Machine-learning estimates, not calculations

1. tetragonal Ba4As2O(001) on an orthorhombic antiperovskite Sr3SiO(010) substrate: ML-estimated r²SCAN+rVV10 work per unit area to separate the interface into two free surfaces 1 J m⁻²
2. rhombohedral RhF3(0001) on a palmierite-type Ba3P2O8(0001) substrate: ML-estimated r²SCAN+rVV10 work per unit area to separate the interface into two free surfaces 1.54 J m⁻²
3. tetragonal Ta2Si(101) on a rhombohedral Y2C(0001) substrate: ML-estimated r²SCAN+rVV10 work per unit area to separate the interface into two free surfaces 2.81 J m⁻²
4. Fe(110)/N-terminated Ta2N(−12−11) (ε-Fe2N type) interface: ML-estimated r²SCAN+rVV10 (remark: this method has passed no lab check, and failed one on pairs that react) reversible work per unit area to separate the interface into two free surfaces 3.81 J m⁻²
5. P4/nmm ZrSiS(001) on Pm-3m PdCu3(110): ML-estimated r²SCAN+rVV10 work per unit area to separate the interface into two free surfaces 1.67 J m⁻²
6. hexagonal WN(10-12) on a CsCl-type ThTe(110) substrate: ML-estimated r²SCAN+rVV10 work per unit area to separate the interface into two free surfaces 2.92 J m⁻²
7. I4/mcm Mo5Si3(110) on P42/mnm ZnSb2O6(100): ML-estimated r²SCAN+rVV10 (remark: this method failed a lab check: work of separation) work per unit area to separate the interface into two free surfaces 3.36 J m⁻²
8. P63mc AlN(11-20) on Pnnm RuAs2(010): ML-estimated r²SCAN+rVV10 work per unit area to separate the interface into two free surfaces 1.57 J m⁻²
9. hexagonal PdTe(10-10) on a cubic RuAl(111) substrate: ML-estimated r²SCAN+rVV10 work per unit area to separate the interface into two free surfaces 3.04 J m⁻²
10. Pbcn FeAl3Si2(001) on Pnma BaCeO3(010): ML-estimated r²SCAN+rVV10 (remark: this method failed a lab check: work of separation) work per unit area to separate the interface into two free surfaces 2.4 J m⁻²
11. tetragonal Pd4Se(100) on an orthorhombic Bi2SiO5(100) substrate: ML-estimated r²SCAN+rVV10 (remark: this method failed a lab check: work of separation) work per unit area to separate the interface into two free surfaces 1.73 J m⁻²
12. pyrite-type PdSb2(111) on a cubic SrPd2(111) substrate: ML-estimated r²SCAN+rVV10 work per unit area to separate the interface into two free surfaces 2.45 J m⁻²
13. cubic Mg3NF3(100) on a rock-salt MgO(100) substrate: ML-estimated r²SCAN+rVV10 work per unit area to separate the interface into two free surfaces 2.1 J m⁻²
14. orthorhombic Ir2Si(010) on a cubic BaF2(110) substrate: ML-estimated r²SCAN+rVV10 (remark: this method failed a lab check: work of separation) work per unit area to separate the interface into two free surfaces 0.53 J m⁻²
15. hexagonal VB2(10-11) on a hexagonal Be(10-10) substrate: ML-estimated r²SCAN+rVV10 work per unit area to separate the interface into two free surfaces 3.1 J m⁻²
16. Fm-3m Co2MnSi(110) on Fm-3m YSe(100): ML-estimated r²SCAN+rVV10 work per unit area to separate the interface into two free surfaces 1.96 J m⁻²
17. trigonal Se(10-10) on a tetragonal TeO2(101) substrate: ML-estimated r²SCAN+rVV10 work per unit area to separate the interface into two free surfaces 0.26 J m⁻²
18. cubic Laves phase NdPt2(111) on a cubic CdTe(111)A substrate: ML-estimated r²SCAN+rVV10 (remark: this method failed a lab check: work of separation) work per unit area to separate the interface into two free surfaces 1.81 J m⁻²
19. cubic ScS(100) on a cubic V3Si(100) substrate: ML-estimated r²SCAN+rVV10 work per unit area to separate the interface into two free surfaces 1.92 J m⁻²
20. tetragonal Nb5Te4(100) on a hexagonal YB2(10-10) substrate: ML-estimated r²SCAN+rVV10 work per unit area to separate the interface into two free surfaces 1.6 J m⁻²
21. monoclinic HfSe3(10-1) on a rhombohedral CsICl2(10-11) substrate: ML-estimated r²SCAN+rVV10 work per unit area to separate the interface into two free surfaces 0.28 J m⁻²
22. P4132 Ta3Al2C(100) on I4/mmm HfH2(112): ML-estimated r²SCAN+rVV10 work per unit area to separate the interface into two free surfaces 3.49 J m⁻²
23. L12 VRh3(100) on an α-W(110) substrate: ML-estimated r²SCAN+rVV10 work per unit area to separate the interface into two free surfaces 6.33 J m⁻²
24. rhombohedral Sb2TeSe2(0001) on an InSe(0001) [P63/mmc] substrate: ML-estimated r²SCAN+rVV10 work per unit area to separate the interface into two free surfaces 0.28 J m⁻²
25. 1T-PdTe2(0001) on a rhombohedral MoS2(0001) substrate: ML-estimated r²SCAN+rVV10 (remark: this method failed a lab check: work of separation) work per unit area to separate the interface into two free surfaces 0.31 J m⁻²
26. tetragonal Nb4O5(100) on a tetragonal Y2BiO2(101) substrate: ML-estimated r²SCAN+rVV10 work per unit area to separate the interface into two free surfaces 2.55 J m⁻²
27. Fm-3m Au(100) on R-3m Sr3V2O8(0001): ML-estimated r²SCAN+rVV10 (remark: this method failed a lab check: work of separation) work per unit area to separate the interface into two free surfaces 0.58 J m⁻²
28. rhombohedral MgAl2Se4(0001) on a cubic SrTe(100) substrate: ML-estimated r²SCAN+rVV10 work per unit area to separate the interface into two free surfaces 0.24 J m⁻²
29. C2/m TiO(201) on P6/mmm LaGa2(10-12): ML-estimated r²SCAN+rVV10 work per unit area to separate the interface into two free surfaces 2.35 J m⁻²
30. F-43m CdTe(111)B on P63/mmc Al5C3N(0001): ML-estimated r²SCAN+rVV10 work per unit area to separate the interface into two free surfaces 0.53 J m⁻²
31. hexagonal Ho(0001) on a monoclinic CoGe(100) substrate: ML-estimated r²SCAN+rVV10 work per unit area to separate the interface into two free surfaces 3.6 J m⁻²
32. tetragonal NbTe4(100) on a rhombohedral Sr2NBr(0001) substrate: ML-estimated r²SCAN+rVV10 (remark: this method failed a lab check: work of separation) work per unit area to separate the interface into two free surfaces 0.21 J m⁻²